Estimates for ideal, clean interfaces

La2O3(0001) [P-3m1] covered by Y2C(0001) [R-3m] by ML-r2SCAN+rVV10 (remark: this method failed a lab check: work of separation) -> W_sep 1.25 J/m2
Fd-3m HfMo2(110) on Fm-3m Ag(111) by ML-r2SCAN+rVV10 -> W_sep 2.98 J/m2